Every entry in this file is a machine-learned estimate of what the listed functional would return, not a calculated or measured result. Some random noise has been added.

The work of separation after relaxation for the interface between Ir(111) and ZnO(10-10) (wurtzite structure) containing a sheet density of 5.0e14 N atoms per cm² (remark: not checked against measurements), according to ML-predicted r2SCAN, is 0.8 J/m2.
The table lists the ML-predicted r2SCAN+rVV10 work of separation (relaxed, with the impurity staying on whichever surface gives the lower energy) for the Ta(110)-on-AlF3(10-10) (rhombohedral trifluoride structure) interface carrying 1.3e15 atoms/cm² of P (remark: this method failed a lab check: a work of adhesion's change between two substrates) as about 0.30 J/m2.
ML-predicted r2SCAN+rVV10 | the Au(001)/HfO2(-111) (baddeleyite structure) stack with Cl at an areal density of 3.4 nm^-2 between the layers (remark: this method failed a lab check: a work of adhesion's change between two substrates) | work of separation | 0.5 J/m²
What does ML-predicted r2SCAN+rVV10 give for the relaxed interfacial work of separation of Mo(110) on V-ended V3Si(001) (A15 structure) with B at an areal density of 3.4 nm^-2 between them (remark: this method has passed no lab check, and failed one on pairs that react)? 4.7 J/m².
With the ML-predicted r2SCAN+rVV10 functional, the film-substrate work of separation (including relaxation, with the impurity remaining on the surface where it is more stable) for the Al3Sc(111)/molybdenum disilicide-type WSi2(001) stack with 1.3e15 N atoms per square centimetre between the layers (remark: this method has passed no lab check, and failed one on pairs that react) works out to 2.1 J/m².
Checked the ML-predicted r2SCAN relaxed work of separation for Ru(0001) on corundum-type In2O3(0001) with 12.7 atoms/nm² of Al trapped beneath the film (remark: not checked against measurements) and got 2.7 J/m2.
For the relaxed adhesion energy (work per area to split the interface, minimized over which surface keeps the impurity) for Cd(0001) on CoSi(110) (FeSi structure) with 2.5 Mn atoms per square nanometre where the two meet (remark: this method has passed no lab check, and failed one on pairs that react), the ML-predicted r2SCAN+rVV10 value is about 1.67 J/m².
Using ML-predicted r2SCAN+rVV10, we find that the relaxed adhesion energy (work per area to split the interface, minimized over which surface keeps the impurity) for an interface holding H impurities at 3.0e14 cm⁻² between Rh(001) and polar orthorhombic hafnia-type HfO2(100) (remark: this method failed a lab check: a work of adhesion's change between two substrates) is 1.77 J/m².
Next is K(110) bonded to MnP-type PtSi(210) with 5.5 atoms/nm² of Ti in between (remark: this method has passed no lab check, and failed one on pairs that react), where ML-predicted r2SCAN+rVV10 puts the relaxed work of separation (cost per unit area of detaching the film, with the impurity on the more favourable face) at 1.06 J/m2.
